Rough figures, taken from calculations and perturbed at random

## α-quartz SiO2, Ga occupying one Si site next to a single Ga atom replacing Si
approximate HSE06 results
binding energy (attraction positive) for Ga_Si(-1) + Ga_Si(0) → Ga_Si–Ga_Si(-1): 0.86 eV

## 3C-SiC, single P atom replacing Si as a nearest neighbour of an extra H atom between lattice sites
approximate HSE06 results
fixed-charge binding energy for P_Si(+1) + H_i(-1) → P_Si–H_i(0): 0.61 eV

## β-Si3N4, nearest-neighbour configuration of C occupying one Si site and the O_i defect
approximate HSE06 results
remark: C_Si–O_i(+2) can rearrange into a lower defect; C_Si–O_i can rearrange into a lower defect; the host may rearrange around C_Si–O_i(+2)
binding energy (positive if they attract) (C_Si(+1) + O_i(+1) → C_Si–O_i(+2)): 1.87 eV

## wurtzite GaN, In occupying one Ga site and one Zn atom in place of a host Ga atom on neighbouring sites
approximate HSE06 results
binding energy evaluated at the valence band's top: 0.3 eV

## sapphire (Al2O3), F_O substitution next to Zn in place of one Al atom
approximate HSE06 results
binding energy with pair and constituents neutral: 7.98 eV

## cubic BN, S on N's site next to S on N's site
approximate HSE06 results
binding energy of the 0 complex: 0.5 eV

## diamond cubic Si (Fd-3m), N-on-Si substitution immediately neighbouring a single Se atom replacing Si
approximate HSE06 results
energy lowering upon pairing, N_Si(0) + Se_Si(+1) → N_Si–Se_Si(+1): 2.73 eV

## monoclinic HfO2 (P21/c), H interstitial directly beside C at a site normally held by O
approximate HSE06 results
pair binding energy for a Fermi level at the conduction band's bottom: -0.48 eV

## periclase (MgO), N_O substitutional defect adjacent to B at a site normally held by Mg
approximate HSE06 results
neutral binding energy: 5.1 eV

## rutile TiO2 (P42/mnm), nearest-neighbor pair of a vacant oxygen site and aluminum substituting for titanium
approximate HSE06 results
remark: sensitive to the host's soft mode
energy gain upon Al_Ti(0) + v_O(+2) → Al_Ti–v_O(+2): 0.56 eV

## wurtzite AlN, nearest-neighbor pair of a Mg atom occupying an Al site and a Li atom occupying an Al site
approximate HSE06 results
binding energy for Li_Al(0) + Mg_Al(-1) → Li_Al–Mg_Al(-1): 0.16 eV

## SiGe, ordered as zinc blende (the real alloy is random), B on Ge's site next to P on Si's site
approximate HSE06 results
remark: P_Si(+1) can rearrange into a lower defect
binding energy (positive if they attract) (Fermi level at the conduction band's bottom): 0.27 eV

## monoclinic ZrO2, single N atom replacing O adjacent to Hf substituting for Zr
approximate HSE06 results
binding energy (positive if they attract) (Hf_Zr(0) + N_O(-1) → Hf_Zr–N_O(-1)): -0.16 eV

## zircon (ZrSiO4), P on Si's site next to P on Si's site
approximate HSE06 results
remark: some electrons of P_Si–P_Si(-4) may be the host's own; P_Si–P_Si(-4) may not be converged; some electrons of P_Si(-3) may be the host's own
binding energy (positive if they attract) (P_Si(-3) + P_Si(-1) → P_Si–P_Si(-4)): -0.1 eV